* Mg0.8125Cd0.1875Te/CdTe0.3125Se0.6875 interface grown on Zn0.5625Mg0.4375Te(001): ML-HSE06 + SOC (remark: this method failed a lab check) VBO (Cd0.1875Mg0.8125Te relative to CdSe0.6875Te0.3125) -0.07 eV
* InGeSe in R-3m, Se-site F: ML-HSE06 (remark: further charges may be stable) transition level ε(+/0) measured from the VBM 0.67 eV
* Sc5SbTe4 in Immm, Te diffusing interstitially, path: the easiest: ML-r2SCAN on a learned potential's paths migration energy 0.36 eV
* ScMgZnSi (scandium magnesium zinc silicide) in Cmmm: ML-HSE06 predicted band-gap energy 0.00 eV